However they are worded, all statements below give machine-learned estimates of the named method's results, not calculations or measurements. Some random noise has been added.

Estimated solute segregation energy (energy with the dopant at its preferred interface site less that with it in the semiconductor) for the Li_i defect at the Si(111) face beneath a layer of Pt2Si (ThH2 type) (remark: an idealized interface) (ML-estimated r2SCAN): about -1.4 eV.
Q: What is the ML-estimated HSE06 pairing energy for neutral defects (energy released on pairing) for an Ag_i-Si_O pair in θ-Al2O3 (#12)? A: 3.1 eV.
The ML-estimated r2SCAN bulk-to-interface segregation energy for arsenic at a site normally held by Si at the interface between Ni3B and Si(110) (remark: an idealized interface) is -0.9 eV.
In the case of the Mo3Ga/Si(110) heterointerface hosting an interstitial scandium atom (remark: an idealized interface), the solute segregation energy (energy with the dopant at its preferred interface site less that with it in the semiconductor) from ML-estimated r2SCAN is -1.8 eV.
The value we adopt for the ML-estimated r2SCAN+rVV10 separation energy per unit area (after relaxation, impurity kept on the side that minimizes the energy) of an overlayer of Co(0001) on baddeleyite-type ZrO2(-111) with fluorine at a coverage of 2/3 ML at the buried interface (remark: this method failed a lab check: a work of adhesion's change between two substrates) is about 1.07 J/m2.
The ML-estimated HSE06 binding energy Eb for neutral pair from neutral constituents (energy cost of separating the pair) for vanadium at an interstitial site adjacent to platinum at an interstitial site in zinc blende SiGe (ordered arrangement of the alloy atoms) is 0.62 eV.
The ML-estimated HSE06 value of the E_bind (isolated defects minus complex) for neutral pair from neutral constituents for the Ta_i-Pt_Sn complex in α-SnO is 1.6 eV.
For the (N_i + Re_Ge) complex in zinc-blende SiGe (an ordered alloy), we find the ML-estimated HSE06 pairing energy (neutral defects, isolated defects minus complex) to be 1.95 eV.
For reference, the ML-estimated HSE06 binding energy for neutral pair from neutral constituents (positive = bound) for a nearest-neighbor Mn_N–Co_i pair in sinoite (disilicon dinitride oxide) is 4.2 eV.
We consider a layer of Fe(110) on a substrate of Al-ended LiAlO2(101) with zirconium at an areal density of 2.4 nm^-2 sandwiched between them (remark: not checked against measurements), for which the ML-estimated r2SCAN relaxed film-substrate work of separation is 2.1 J/m2.
With exchange and correlation described by ML-estimated r2SCAN, the segregation energy (dopant energy at the best interface site minus that inside the semiconductor) for the NbSi2/SiGe(110) interface with the tungsten interstitial (remark: an idealized interface) is -3.5 eV.
The value we adopt for the ML-estimated HSE06 binding energy Eb (isolated defects minus complex) for neutral defects of a pair made of an O-site vacancy and In at the Cu position in Cu₂O (Pn3̄m) is 1.3 eV.
Method: ML-estimated HSE06; property: binding energy of the complex (neutral pair from neutral constituents, energy cost of separating the pair); structure: the complex formed by arsenic replacing titanium and the cobalt interstitial in anatase TiO2 (I41/amd); value: 0.1 eV.
Note on the (V_Si + Co_Ge) complex in zinc-blende SiGe (an ordered alloy): E_bind for neutral pair from neutral constituents (positive = bound) with ML-estimated HSE06 is about 1.6 eV.
For a single silver interstitial bound to a monovacancy with two Se substituted in its first shell in silicon-I, the interstitial binding energy (relative to the existing neutral cluster and a distant neutral interstitial, positive if bound) at the ML-estimated HSE06 level of theory is about 3.4 eV.
The ML-estimated r2SCAN number for the bulk-to-interface segregation energy of the boron interstitial at the junction of TiSe and Si(001) (remark: an idealized interface) is about -2.6 eV.
Method: ML-estimated HSE06; property: E_bind (positive means attraction) for neutral pair from neutral constituents; structure: P_Sn-Se_O in cassiterite (SnO₂); value: about 1.1 eV.
Method: ML-estimated HSE06; property: binding energy of the complex (neutral pair from neutral constituents, positive if bound); structure: a Nb–Pd defect pair (Nb_i–Pd_i) in zinc-blende Si0.5Ge0.5 (ordered arrangement of the alloy atoms); value: 1.29 eV.
